Estimated by a model fitted to DFT

| Formula | Theory | Separation work [J m⁻²] |
|---|---|---|
| cubic TiRu(100) on top of α-V3S(100) | surrogate r2SCAN+rVV10 | 4.47 |
| P4/mmm Sr2Nb5O9(001) on Cmcm YSi(001) | surrogate r2SCAN+rVV10 | 1.46 |